Estimates, from a fitted model

Each compound, then its ML-estimated linear thermal expansion coefficient [10⁻⁶ K⁻¹]
SiNiO3 is 10
Fe2O0.4606Te0.1974Zr0.262 is 12
cadmium nitride is 14
AlCrSb3 is 12
Y2.8Ca0.2GaO6 is 10
Cu4Te2Rh2Se9 is 10
LaTm6Bi2IO13 is 12
AgMn2O4 is 9
BaNa0.4Rb1.6 is 48
Ba0.1Sr0.9KF2.8O0.1 is 24
Al6O10Sn is 4.1
Zn0.4Mn3.6N is 15
Zr2.85Sc0.15GeC2 is 7.6
TaSi is 9
MnFe0.73Co1.27O4 (Fd-3m) is 10
Ca4Ge4Ru5O22 is 9